{"compound": "La2Au2Sn", "space_group": "P4/mbm", "method": "ML-DFT-r2SCAN", "ωp [eV]": 3.69}
{"compound": "hexagonal NaO(0001) grown on cubic CsCl(110)", "method": "ML-r2SCAN+rVV10 with HSE06 band edges", "valence band offset (NaO relative to CsCl) [eV]": 2.10}
{"compound": "amorphous Si90Zr10 oxynitride with 40% N", "method": "ML-r2SCAN+rVV10", "remark": "a learned potential made the glass", "tensile modulus [GPa]": 135}
{"compound": "Sm-Mg-Sn compound Sm2MgSn", "space_group": "P4/nmm", "system": "(102) surface", "method": "ML-DFT-r2SCAN", "work function Φ [eV]": 3.47}
{"compound": "Nb-Ni-Os-Sn compound Nb2NiOsSn2", "space_group": "Ima2", "system": "(100) surface", "method": "ML-DFT-r2SCAN", "work function Φ [eV]": 4.18}
{"compound": "β-Al1.25In0.25Ga0.5O3–β-(In0.125Ga0.875)2O3 heterointerface on β-Al1.25Ga0.75O3(001)", "method": "an ML model of a dielectric-dependent hybrid+SOC", "remark": "this method failed a lab check", "conduction band offset (β-In0.25Ga1.75O3 relative to β-Al1.25In0.25Ga0.5O3) [eV]": -0.88}
{"compound": "manganese niobium oxide (Mn4Nb2O9)", "space_group": "Cc", "system": "at 300 kelvin", "method": "ML-r2SCAN+U", "κ_lat without phonon-isotope scattering [W/mK]": 3.03}
{"compound": "LiH2PO3", "space_group": "Pna21", "system": "(210) surface, from the bulk band edges", "method": "ML-DFT-HSE06", "ionisation energy [eV]": 8.63}
{"compound": "ordered InSb0.5P0.5", "space_group": "I-42d", "system": "temperature: 300", "method": "ML-r2SCAN+rVV10", "isotope-pure κph at T = 300 K, averaged over directions (BTE, r2SCAN) [W/mK]": 14.7}
{"compound": "cubic TmAu(110) on a tetragonal ZnSnP2(100) substrate", "method": "ML-r2SCAN+rVV10", "remark": "this method failed a lab check", "W_sep [J m-2]": 1.85}
{"compound": "La2CdH2", "space_group": "I4/mmm", "method": "ML-DFT-r2SCAN", "rigidity modulus [GPa]": 22.7}
{"compound": "platinum rhodium sulfide (PtRh5S8)", "space_group": "F-43m", "method": "ML-DFT-r2SCAN", "bulk modulus K [GPa]": 133}
{"compound": "amorphous Bi0.76Hf0.15Zn0.09O0.98N0.36", "method": "ML-r2SCAN+rVV10", "remark": "a learned potential made the glass", "energy of formation [eV atom⁻¹]": -1.43}
{"compound": "amorphous Ge11Si22Se67 (at.%)", "method": "ML-DFT-r2SCAN", "remark": "a learned potential made the glass", "static relative permittivity εr": 6.37}
{"compound": "Nb-Zn-Fe compound NbZnFe", "space_group": "I41/amd", "method": "ML-r2SCAN+D3", "predicted bandgap energy [eV]": 0.00}
{"compound": "bilayer LuSe3", "method": "ML-r2SCAN+rVV10", "remark": "this method failed a lab check", "work of separation W_sep [J m-2]": 0.385}
{"compound": "Sr3Ti3Zn2Ag12Au4", "space_group": "P-62m", "method": "ML-DFT-r2SCAN", "resistivity ρ at 300 K [μΩ·cm]": 52}
{"compound": "Co2Si contact on c-BN(001)", "method": "ML-r2SCAN with HSE06 band edges", "remark": "this method failed a lab check", "Schottky barrier height for electrons [eV]": 3.47}
{"compound": "Mg3Tl in contact with amorphous SiO2", "method": "ML-DFT-r2SCAN", "remark": "a learned potential made the glass", "unrelaxed work of adhesion [J m-2]": 0.84}
{"compound": "CaCd(CO3)2", "space_group": "R-3", "system": "F at the O position", "method": "ML-r2SCAN with HSE06 band edges", "remark": "further charges may be stable", "acceptor ionization energy (0/-) [eV]": 3.74}
{"compound": "amorphous Si0.68La0.18Sr0.14O1.35N0.28", "method": "an ML model of a learned potential", "density (d) [g/cm³]": 3.58}
{"compound": "NaAg2AsS4", "space_group": "I-42m", "system": "antisite As on the Na sublattice", "method": "ML-DFT-HSE06", "remark": "further charges may be stable", "donor level (+/0) above Ev [eV]": 0.47}
{"compound": "FeSc2Cu", "space_group": "P4/mmm", "system": "(101) surface", "method": "ML-DFT-r2SCAN", "work function Φ [eV]": 3.26}
{"compound": "gadolinium niobate", "space_group": "P2/c", "system": "Gd self-interstitial", "method": "ML-DFT-HSE06", "remark": "further charges may be stable", "acceptor ionization energy (0/-) [eV]": 4.58}
{"compound": "Ta-Ir-Pd compound TaIr3Pd2", "space_group": "P4mm", "method": "ML-r2SCAN, quasi-harmonic to first order", "average linear CTE at 300 K (r2SCAN) [ppm/K]": 7.7}
{"compound": "Mn8Ge3Bi2S2 (100)", "space_group": "P1", "method": "ML-DFT-r2SCAN", "work function Φ [eV]": 4.42}
{"compound": "Co2Si on O-terminated diamond(111)", "method": "ML-DFT-r2SCAN", "γ_int [J m-2]": -2.98}
{"compound": "Sr3Ti in contact with amorphous ZrO2, interfacial oxygen 7 nm⁻²", "method": "ML-DFT-r2SCAN", "remark": "a learned potential made the glass; this method failed a lab check", "eWF [eV]": 3.52}
{"compound": "Mg-Al-V-Sn compound MgAlVSn", "space_group": "P4/nmm", "method": "ML-DFT-r2SCAN", "formation energy [eV atom⁻¹]": -0.09}
{"compound": "Sc4CO4", "space_group": "Cmc21", "system": "Sc monovacancy, defect formation energy minimized over growth conditions", "method": "ML-r2SCAN with HSE06 band edges", "remark": "further charges may be stable", "E_form (EF at midgap) [eV]": 4.90}
{"compound": "Mn-Rh-Al compound Mn2RhAl", "space_group": "I-4m2", "method": "ML-DFT-r2SCAN", "rigidity modulus [GPa]": 75}
{"compound": "In0.9375Ga0.0625P/MgS0.5625Te0.4375 on AlAs(110)", "method": "ML-HSE06+SOC", "remark": "this method failed a lab check", "conduction band offset (MgS0.5625Te0.4375 relative to In0.9375Ga0.0625P) [eV]": 0.55}